HfMo on amorphous ZrO2 with 7 O/nm² between them | ML-r2SCAN meta-GGA (remark: a learned potential made the glass; this method failed a lab check) | metal gate effective work function 3.7 eV
C₁₄H₁₀N₄ (10-11) in R32, no. 155 | ML-r2SCAN meta-GGA | IP 5.8 eV
Pd₃Pt₃BeTe₂ in P-62m, no. 189 | ML-r2SCAN meta-GGA | free-carrier plasma frequency 3.9 eV
BaCo₂(AsO₄)₂ in R-3, no. 148, neutral vacancy on the cobalt sublattice, cobalt chemical potential at its upper limit | ML-r2SCAN+U | energy of formation 4.3 eV
cubic GeTe (111) covered by hexagonal Co (10-11) | ML-r2SCAN+rVV10 (remark: this method failed a lab check) | work per unit area to separate the interface into two free surfaces 2.1 J/m²
Ba₃Ga₁₀Mg in Immm, no. 71 | ML-r2SCAN meta-GGA | free-carrier plasma frequency 3.5 eV
Ca₂Zn₃Ni₂GePd₂ in I-4m2, no. 119 | ML-r2SCAN meta-GGA | bulk modulus B_0 89 GPa
LaAsS₃ in P2₁/c, no. 14 | ML-r2SCANh | formation energy from the elements -1.4 eV/atom
RbNa2PO4 in Pmn21 | ML-r2SCAN meta-GGA | high-frequency dielectric constant ε_∞ 2.3
AgCuHgSiS₄ in I-4, no. 82, interstitial hydrogen, in the growth regime where the defect forms most readily | ML-r2SCAN with HSE06 band edges (remark: further charges may be stable) | formation energy with the Fermi level at midgap 1.2 eV
CrN₂O₈ in P2₁3, no. 198 | ML-r2SCAN+U and HSE06 | static relative permittivity 5.3
LiVCoAl (1 1 1) in F-43m, no. 216 | an ML model of the study of adsorption in HSE06+D4 (starting from r2SCAN's structures) | energy of adsorption of OH from the D4-corrected HSE06 hybrid functional -2.1 eV
CuGaPd (1 1 0) in F-43m, no. 216 | ML-r2SCAN meta-GGA | surface energy per unit area 1.2 J/m²
Hf₂BiPd₃O₄ in P2₁/c, no. 14 | ML-r2SCAN+U | formation energy from the elements -2.2 eV/atom
RuB₂/CdS (0001) interface | ML-r2SCAN meta-GGA | areal energy density of the interface 1.4 J/m²
YV₆Sn₄Ge₂ in P6/mmm, no. 191 | ML-r2SCAN meta-GGA | resistivity ρ at 300 K 52 μΩ cm
La₂SnS in I4₁/amd, no. 141 | ML-r2SCAN+rVV10 | bulk modulus B_0 62 GPa
AgAlSeS in I2₁2₁2₁, no. 24 | ML-HSE06 hybrid DFT | predicted E_g 2.7 eV
1L-WSi₂N₄ on an Au (111) electrode | ML-r2SCAN+rVV10 | ideal work of separation (unrelaxed) 0.5 J/m²
amorphous Ca0.8Ga0.2O1.1 on Si | ML-r2SCAN with hybrid band edges (remark: a learned potential made the glass; this method failed a lab check) | CBO (Ca₀.₈Ga₀.₂O₁.₁ − Si) 1.0 eV
monolayer MoSi2N4 on As(01-12) | ML-r2SCAN+rVV10 | ideal work of separation (unrelaxed) 0.3 J/m²
Pd₇Sn₄ in P3₁21, no. 152 | ML-DFT (PBEsol) | resistivity ρ at 300 K 33 μΩ cm
As2S3 in P-1, P on As's site | an ML model of the study of a defect (r2SCAN+rVV10, against HSE06's band edges) (remark: further charges may be stable) | defect formation energy at mid-gap under the most favorable growth conditions 0.2 eV
K₂BaCaH₆ in P2₁/c, no. 14 | ML-r2SCAN meta-GGA | formation energy from the elements -0.5 eV/atom
TiIn2Ge in P63/mmc | ML-r2SCAN, quasi-harmonic to first order | mean linear thermal expansion coefficient at 300 K from r2SCAN 17 ×10⁻⁶ K⁻¹
Na₂MoO₄ (0 1 1) in P-1, no. 2 | ML-r2SCAN meta-GGA | surface energy per unit area 0.3 J/m²
2L-HfTe₃ | ML-r2SCAN+rVV10 (remark: this method failed a lab check) | energy per unit area required to separate the layers 0.38 J/m²
Ta₅V₃ (2 1 0) in I4/mcm, no. 140 | ML-r2SCAN meta-GGA | surface energy per unit area 2.7 J/m²
BaHgS₂ in I4/mcm, no. 140 | ML-r2SCAN+rVV10 | formation energy from the elements -1.4 eV/atom
GeAlOP in Pca2₁, no. 29, neutral vacancy on the oxygen sublattice, oxygen chemical potential at its upper limit | ML-r2SCAN meta-GGA | energy of formation 5.7 eV
Fm-3m NaBr(100) on P-4m2 AlInAs2(112) [zincblende (110)] | ML-r2SCAN+rVV10 with HSE06 band edges | VBO (NaBr − AlInAs₂) -2.6 eV
Li3AlF6 in C2/m | ML-r2SCAN meta-GGA | bulk modulus B_0 66 GPa